# Learned estimates of DFT results for real and hypothetical materials (not first-principles results)

1. AlSb (aluminium antimonide): ML-DFT-r2SCAN (remark: without LO-TO splitting) ω_max(Γ) 314 cm⁻¹